Calculated results with some random noise added

approximate HSE06 run on HfSiO4 (I4_1/amd), Ti-Si pair (Ti_Hf–Si_Hf) finished: pairing energy (> 0 is attractive) for Si_Hf (q = 0) + Ti_Hf (q = -1) ⇌ (Si_Hf-Ti_Hf) (q = -1) = 0.3 eV
approximate HSE06 run on diamond cubic Si (Fd-3m), Al on Si's site next to a vacancy of Si (remark: the host may rearrange around v_Si(-2)) finished: pairing energy (> 0 is attractive) for Fermi energy at the conduction band edge = 0.93 eV
approximate HSE06 run on baddeleyite (ZrO2), F-Al pair (F_i–Al_Zr) (remark: Al_Zr–F_i(0) can rearrange into a lower defect; Al_Zr–F_i can rearrange into a lower defect; the host may rearrange around Al_Zr(+1); F_i(+1) can rearrange into a lower defect; F_i can rearrange into a lower defect) finished: pairing energy (> 0 is attractive) for Fermi level at the host's own trapped hole's level = 1.29 eV
approximate HSE06 run on cubic Y2O3 (Ia-3), Si on Y's site next to interstitial H finished: pairing energy (> 0 is attractive) for Si_Y (q = +1) + H_i (q = -1) ⇌ (Si_Y-H_i) (q = 0) = -0.19 eV
approximate HSE06 run on 2H-MoS2 (P63/mmc), Nb on Mo's site next to a vacancy of S finished: pairing energy (> 0 is attractive) for Fermi energy at mid-gap = -0.06 eV
approximate HSE06 run on sapphire (Al2O3), Y-Hf pair (Y_Al–Hf_Al) finished: pairing energy (> 0 is attractive) for Hf_Al (q = +1) + Y_Al (q = 0) ⇌ (Hf_Al-Y_Al) (q = +1) = 0.09 eV
approximate HSE06 run on InP, Cd-C pair (Cd_In–C_P) (remark: C_P–Cd_In can rearrange into a lower defect) finished: pairing energy (> 0 is attractive) for C_P (q = -1) + Cd_In (q = -1) + h⁺ ⇌ (C_P-Cd_In) (q = -1) = -0.14 eV
approximate HSE06 run on tungstenite (WS2) (P6_3/mmc), Ta-C pair (Ta_W–C_S) finished: pairing energy (> 0 is attractive) for C_S (q = -1) + Ta_W (q = -1) ⇌ (C_S-Ta_W) (q = -2) = -0.94 eV